Formula & Symmetry & Case & Method & Heat-capacity-weighted relative anharmonic linewidth (% of phonon frequency) \\
\hline
monoclinic Al$_2$SiTe & C2/m & at 300 K & ML-r2SCAN+rVV10 & 0.8 \\
Li2In2TeS3 & C2 & at 300 K & ML-r2SCAN+rVV10 & 1.3 \\
La3CoBS7 & P63 & at 300 K & ML-r2SCAN & 2.6 \\
cubic NaBa$_2$IO$_6$ & Fm$\bar{3}$m & at 300 K & ML-r2SCAN & 2.4 \\
PdF4 & Fdd2 & at 300 K & ML-r2SCAN & 2.4 \\
monoclinic ScWN$_3$ & P2$_1$/m & at 300 K & ML-r2SCAN & 1.4 \\
monoclinic SrScZrN$_3$ & P2/c & at 300 K & ML-r2SCAN & 2.3 \\
trigonal AgCoRuF$_6$ & P312 & at 300 K & ML-r2SCAN+U & 4.3 \\
orthorhombic BaGeO$_2$ & Pnma & at 300 K & ML-r2SCAN & 3.1 \\
triclinic SrIrF$_6$ & P$\bar{1}$ & at 300 K & ML-r2SCAN & 5.4 \\
monoclinic SrZnNiGaO$_5$ & C2 & at 300 K & ML-r2SCAN+U & 2.4 \\
monoclinic C$_8$H$_8$O$_2$ & P2$_1$/c & at 300 K & ML-r2SCAN+rVV10 & 3.7 \\
orthorhombic Ga$_{24}$Sb$_2$As$_{21}$P & Pmn2$_1$ & at 300 K & ML-r2SCAN & 0.5 \\
triclinic Mn$_{15}$Si$_{17}$O$_{48}$ & P1 & at 300 K & ML-r2SCAN+U & 2.4 \\
orthorhombic AgAlTeO & I2$_1$2$_1$2$_1$ & at 300 K & ML-r2SCAN+rVV10 & 5.6 \\
AgBi2RhO6 & R3 & at 300 K & ML-r2SCAN & 5.6 \\
monoclinic ZnSiAs & C2/m & at 300 K & ML-r2SCAN & 1.3 \\
LuAl4Sb5 & Imm2 & at 300 K & ML-r2SCAN+rVV10 & 0.5 \\
monoclinic Hg$_2$As$_3$I & C2/c & at 300 K & ML-r2SCAN+rVV10 & 2.5 \\
tetragonal Ba$_{14}$Hf$_4$O$_3$F$_{38}$ & I$\bar{4}$ & at 300 K & ML-r2SCAN & 5.0 \\
Fe3H16C3N2Cl2 & P21/c & at 300 K & ML-r2SCAN+rVV10 & 6.1 \\
orthorhombic Sn(PO$_4$)F & Pnma & at 300 K & ML-r2SCAN & 2.8 \\
orthorhombic K$_4$Cu$_2$Te$_2$S & Pca2$_1$ & at 300 K & ML-r2SCAN & 4.4 \\
NaAlO2 & R-3m & at 300 K & ML-r2SCAN & 1.0 \\
tetragonal ScZrSbO$_6$ & P4$_2$nm & at 300 K & ML-r2SCAN+U & 1.4 \\
CuCa2AlI4 & I-42m & at 300 K & ML-r2SCAN+rVV10 & 5.8 \\
hexagonal Mg$_2$GdTaO$_6$ & P$\bar{6}$2m & at 300 K & ML-r2SCAN & 2.8 \\
monoclinic TiP$_2$H$_2$CO$_6$ & C2/m & at 300 K & ML-r2SCAN+U & 2.5 \\
rhombohedral Gd$_2$Pt$_2$O$_7$ & R3m & at 300 K & ML-r2SCAN+U & 1.5 \\
rhombohedral La$_4$Te$_3$S$_3$ & R3m & at 300 K & ML-r2SCAN+rVV10 & 1.7 \\
Cs2NpPu2S6 & C2/m & at 300 K & ML-r2SCAN+rVV10 & 1.8 \\
trigonal MnMoO$_2$S$_2$ & P$\bar{3}$m1 & at 300 K & ML-r2SCAN+rVV10 & 2.0 \\